Within ML-r2SCAN+rVV10, TbSBr (Pmmn) (calculated at 300 K) is found to have a lattice thermal conductivity along [001] of 0.7 W/m·K.

Within ML-r2SCAN+rVV10, Ba2GeS4 (P21/m) (calculated at 300 K) is found to have a lattice thermal conductivity along [001] of 1.1 W/m·K.

BaSiGeB2O8 (Pm) (calculated at 300 K) was studied in ML-r2SCAN meta-GGA, where its lattice thermal conductivity along [001] equals 3.5 W/m·K.

Within ML-r2SCAN meta-GGA, BaMg5P4 (P-3m1) (at 300 K) is found to have a lattice thermal conductivity along [001] of 1.8 W/m·K.

Within ML-r2SCAN meta-GGA, sibirskite (CaBO2(OH)) (calculated at 300 K) is found to have a lattice thermal conductivity along [001] of 5 W/m·K.

lithium iron titanium oxide (LiFeTi2O6) (R3) (calculated at 300 K) was studied in ML-r2SCAN+U, where its lattice thermal conductivity along [001] equals 6 W/m·K.

ZrVSbO6 (P42nm) (calculated at 300 K) was studied in ML-r2SCAN+U, where its lattice thermal conductivity along [001] equals 13 W/m·K.

Within ML-r2SCAN+rVV10, Sr2GeTe2S2 (P21/m) (calculated at 300 K) is found to have a lattice thermal conductivity along [001] of 0.8 W/m·K.

Within ML-r2SCAN meta-GGA, Ra3Ga(BO3)3 (P-42m) (calculated at 300 K) is found to have a lattice thermal conductivity along [001] of 2.4 W/m·K.

yttrium gallium oxide (YGaO3) (R3c) (calculated at 300 K) was studied in ML-r2SCAN meta-GGA, where its lattice thermal conductivity along [001] equals 6 W/m·K.

Within ML-r2SCAN meta-GGA, Mg2TiV2NiO12 (I4/mmm) (calculated at 300 K) is found to have a lattice thermal conductivity along [001] of 2.4 W/m·K.

manganese tungsten oxide (Mn3WO6) (R-3) (calculated at 300 K) was studied in ML-r2SCAN+U, where its lattice thermal conductivity along [001] equals 2.0 W/m·K.

ordered Y2Se2.5S0.5 (C2/m) (calculated at 300 K) was studied in ML-r2SCAN+rVV10, where its lattice thermal conductivity along [001] equals 2.0 W/m·K.

Within ML-r2SCAN meta-GGA, CaCdP2O7 (P-1) (at 300 K) is found to have a lattice thermal conductivity along [001] of 1.7 W/m·K.

AgAlSiSe4 (P21/c) (calculated at 300 K) was studied in ML-r2SCAN+rVV10, where its lattice thermal conductivity along [001] equals 1.0 W/m·K.

Ba2OS (Pmmn) (calculated at 300 K) was studied in ML-r2SCAN+rVV10, where its lattice thermal conductivity along [001] equals 2.0 W/m·K.

Within ML-r2SCAN meta-GGA, strontium lead niobium oxide (Sr23PbNb4O32) (Cm) (calculated at 300 K) is found to have a lattice thermal conductivity along [001] of 2.0 W/m·K.

Within ML-r2SCAN meta-GGA, Ca2Hf2TiIn2S6O5 (Cc) (calculated at 300 K) is found to have a lattice thermal conductivity along [001] of 1.5 W/m·K.

Within ML-r2SCAN+rVV10, yttrium scandium gallium sulfide (YScGa2S6) (P21/m) (calculated at 300 K) is found to have a lattice thermal conductivity along [001] of 2.8 W/m·K.

PbNiF6 (R-3) (at 300 K) was studied in ML-r2SCAN+U, where its lattice thermal conductivity along [001] equals 8 W/m·K.

SrSn(InO3)2 (R-3) (calculated at 300 K) was studied in ML-r2SCAN meta-GGA, where its lattice thermal conductivity along [001] equals 5 W/m·K.

BaSr5S6 (C2/m) (at 300 K) was studied in ML-r2SCAN+rVV10, where its lattice thermal conductivity along [001] equals 7 W/m·K.

Na6Zr2TiSe9 (P-1) (at 300 K) was studied in ML-r2SCAN meta-GGA, where its lattice thermal conductivity along [001] equals 0.8 W/m·K.

Within ML-r2SCAN meta-GGA, Na2S2O7 (P-1) (calculated at 300 K) is found to have a lattice thermal conductivity along [001] of 0.9 W/m·K.

Within ML-r2SCAN meta-GGA, CsRbC2O4 (Pmc21) (at 300 K) is found to have a lattice thermal conductivity along [001] of 0.6 W/m·K.

thallium potassium scandium chloride (Tl2KScCl6) (R-3m) (calculated at 300 K) was studied in ML-r2SCAN+rVV10, where its lattice thermal conductivity along [001] equals 0.4 W/m·K.

Within ML-r2SCAN+U, CaCr(SeO4)2 (P1) (calculated at 300 K) is found to have a lattice thermal conductivity along [001] of 1.8 W/m·K.

hafnium cobalt palladium antimonide (Hf2CoPdSb2) (I-42d) (calculated at 300 K) was studied in ML-r2SCAN meta-GGA, where its lattice thermal conductivity along [001] equals 8 W/m·K.

C14H16N2O2 (P21) (calculated at 300 K) was studied in ML-r2SCAN+rVV10, where its lattice thermal conductivity along [001] equals 1.7 W/m·K.

actinium barium gallium sulfide (Ac3BaGaS7) (P63) (calculated at 300 K) was studied in ML-r2SCAN meta-GGA, where its lattice thermal conductivity along [001] equals 1.8 W/m·K.

manganese lanthanum oxide (MnLa4O7) (P21/m) (calculated at 300 K) was studied in ML-r2SCAN+U, where its lattice thermal conductivity along [001] equals 1.8 W/m·K.

SbIn2Te4 (P4/nnc) (at 300 K) was studied in ML-r2SCAN+rVV10, where its lattice thermal conductivity along [001] equals 1.7 W/m·K.